P31c Si3N4(10-10) on P4mm BaTiO3(110)
functional: ML-r2SCAN+rVV10 with HSE06 band edges
ΔE$_v$ (Si$_3$N$_4$ relative to BaTiO$_3$): 1.9 eV

C$_{17}$H$_{12}$ClNO$_2$ [P$\bar{1}$]
functional: ML-r2SCAN+rVV10
effective mass of holes: 9 m_0

HfN(100) on AlGaN$_2$(010) [wurtzite (10-10)]
functional: ML-r2SCAN+rVV10 with HSE06 band edges
remark: this method failed a lab check
n-type Schottky barrier: 1.8 eV

Ba3CoAs3 [P63/m]
functional: ML-r²SCAN
G: 17 GPa

amorphous Si49B37Al14 oxynitride with 21% N
functional: ML-r2SCAN+rVV10
remark: a learned potential made the glass
modulus of elasticity in tension: 78 GPa

CuGaTe$_2$(110) on hexagonal MoTe$_2$(0001)
functional: ML-r2SCAN+rVV10 with HSE06 band edges
ΔE$_v$ (CuGaTe$_2$ relative to MoTe$_2$): 0.2 eV

Cs$_4$GaAlBi$_4$ [Pnma], evaluated at temperature T = 300 K
functional: ML-r²SCAN
lattice thermal conductivity without isotope scattering: 0.27 W/m-K

Ba$_4$Zn(CN$_2$)$_4$F$_2$ [P2$_1$/c], migration of the F vacancy, ion charge: -1, path: the easiest
functional: ML-HSE06 on a learned potential's paths
barrier height for migration: 1.6 eV

Cd$_3$CoCl$_8$ [R$\bar{3}$m], (0001) face
functional: ML-r2SCAN+U+rVV10
surface energy: 0.1 J m-2

K$_4$NdBi$_3$Se$_8$ [Cc]
functional: ML-r²SCAN
E$_{form}$: -1.2 eV/atom

Bi$_3$ScSe$_6$ [P2$_1$/m]
functional: ML-r2SCAN+rVV10
electron band mass: 0.5 m_0

Er2HgS4 [Fd-3m]
functional: ML-HSE06
remark: 4f levels left out
estimated energy gap: 1.2 eV